Surrogate-model predictions

At the ML-estimated r²SCAN+rVV10 level, hexagonal LaGa<sub>2</sub>(10-11) grown on cubic LuPd(110) shows a work of separation of 1.97 J/m².
At the ML-estimated r²SCAN+rVV10 level, orthorhombic titanium digermanide (010) grown on rhombohedral ZnPdF<sub>6</sub>(0001) (remark: this method failed a lab check: work of separation) shows a work of separation of 3.49 J/m².
At the ML-estimated r²SCAN+rVV10 level, trigonal Ti<sub>3</sub>O(10-10) grown on antifluorite beryllium carbide (111) (remark: this method failed a lab check: work of separation) shows a work of separation of 2.27 J/m².
According to ML-estimated r²SCAN+rVV10, cubic carbon(100) grown on tetragonal bismuth oxytelluride (103) has a work of separation of 2.09 J/m².